Learned estimates of DFT results for materials that may not exist:

Q: What does ML-DFT (r2SCAN) give for the (0001) surface of Ti3CN (space group P3m1)?
A: The surface energy is 2.26 J/m².

Task: estimate the ML-DFT (r2SCAN) result for Ag2NaAsS4 (space group Pmn21).
Answer: electronic permittivity by r2SCAN 5.75

Q: What does ML-DFT (r2SCAN) give for V2ScK3O8 (space group P42/mmc)?
A: The shear modulus is 35.9 GPa.

Task: estimate the ML-DFT (r2SCAN) result for Y12Zr6Sc12Cr2W (space group I4/mmm).
Answer: resistivity at 300 K 172 μΩ cm

Task: estimate the ML-r²SCAN+rVV10 result for In3SbTe2P2S9 (space group P1) (at 300 K).
Answer: isotopically pure lattice thermal conductivity 0.80 W/(m K)

Q: What does ML-DFT (r2SCAN) give for barium hexafluorostannate (BaSnF6) (space group R-3)?
A: The bulk modulus is 42.5 GPa.

Task: estimate the ML-r²SCAN+rVV10 result for amorphous Si-Hf-Y-O (cation ratio Si:Hf:Y = 63:23:14) (remark: a learned potential made the glass).
Answer: formation energy -3.25 eV/atom

Task: estimate the ML-DFT (r2SCAN) result for LaGaN2 (space group P3121).
Answer: electronic permittivity by r2SCAN 6.70